Surrogate-model predictions

At the ML-hybrid DFT (HSE06) level, a substitutional yttrium impurity paired with a hydrogen interstitial in diamond-cubic germanium shows a pair binding energy (EF at the CBM, positive if bound) of 0.23 eV. At the ML-estimated hybrid DFT (HSE06) level, silicon on the cadmium site paired with a missing cadmium atom in zinc-blende cadmium telluride (space group F-43m) (remark: shallow levels aren't counted) shows a trap level Et − Ev (2+/0) of 0.12 eV. According to surrogate hybrid DFT (HSE06), Be on Si's site next to interstitial Cl in 4H-SiC (space group P63mc) has a pair binding energy (EF at midgap, positive if bound) of 2.57 eV. According to surrogate hybrid DFT (HSE06), Al on Si's site next to Ga on Si's site in diamond cubic Si (space group Fd-3m) has a pair binding energy (EF at midgap, positive if bound) of -0.38 eV. According to ML-estimated hybrid DFT (HSE06), carbon on the hafnium site paired with lutetium on the hafnium site in monoclinic hafnium oxide (space group P2_1/c) has a pair binding energy (neutral defects, positive if bound) of 1.08 eV. According to ML-estimated hybrid DFT (HSE06), bromine on the nitrogen site paired with the nitrogen self-interstitial in wurtzite gallium nitride has a pair binding energy ((Br_{N}–N_{i})••• from Br_{N}•• + N_{i}•, positive if bound) of -2.31 eV. According to surrogate hybrid DFT (HSE06), chlorine on the fluorine site paired with tellurium on the fluorine site in calcium fluoride (space group Fm-3m) (remark: shallow levels aren't counted) has a trap level Et − Ev (1+/0) of 4.15 eV. According to ML-estimated hybrid DFT (HSE06), calcium on the aluminum site paired with iron on the aluminum site in w-aluminum nitride (remark: shallow levels aren't counted) has an acceptor ionization energy (0/1-) of 1.31 eV. According to surrogate hybrid DFT (HSE06), a missing germanium atom paired with a carbon interstitial in zinc-blende SiGe (chemically ordered alloy) has a pair binding energy ((v_{Ge}–C_{i})′′ from v_{Ge}′′ + C_{i}×, positive if bound) of 3.04 eV. According to ML-predicted DFT (r2SCAN), vacancy-mediated germanium diffusion on the zinc sublattice in zinc telluride (space group F-43m) (zinc-blende, neutral) has a migration barrier of 1.7 eV. According to surrogate hybrid DFT (HSE06), silicon on the oxygen site paired with zinc on the zirconium site in monoclinic zirconia (remark: shallow levels aren't counted) has a trap level Et − Ev (2+/0) of 3.38 eV. According to ML-hybrid DFT (HSE06), a vacancy of Al next to interstitial Cu in zinc-blende AlAs (space group F-43m) (remark: shallow levels aren't counted) has a donor ionization energy (1+/0) of 1.83 eV. At the ML-estimated DFT (r2SCAN) level, vacancy-mediated iron diffusion on the beryllium sublattice in beryllium oxide (space group P6_3mc) (wurtzite, -1 charge state) shows a migration barrier of 2.16 eV. According to ML-estimated hybrid DFT (HSE06), Li on Al's site next to interstitial Be in α-Al2O3 (space group R-3c) (remark: shallow levels aren't counted) has a trap level Et − Ev (1+/0) of 0.65 eV. According to ML-predicted hybrid DFT (HSE06), In on La's site next to Si on Al's site in rhombohedral LaAlO3 (space group R-3c) has a pair binding energy ((In_{La}–Si_{Al})•• from In_{La}• + Si_{Al}•, positive if bound) of -0.04 eV. According to ML-predicted hybrid DFT (HSE06), As on O's site next to interstitial Li in alpha-quartz SiO2 (space group P3221) (remark: shallow levels aren't counted) has a trap level Et − Ev (3+/2+) of 0.58 eV.